# Properties predicted by machine learning for materials that may not exist (not first-principles results)

When C14H16CoN2O6S (C2/c, #15) is calculated with ML-r2SCAN+rVV10, the K is 20 GPa. When NbNiCuZn (F-43m, #216) is calculated with ML-r²SCAN, the volume per atom is 13.2 Å³ per atom. When ordered WSe0.5S1.5 (P3m1, #156) is calculated with ML-r2SCAN+rVV10 and r2SCAN, the maximum e_31,f is 0.077 C m⁻². We ran ML-HSE on C6H14N2O9 (C2/c) and found that its estimated direct band gap is 5.77 eV.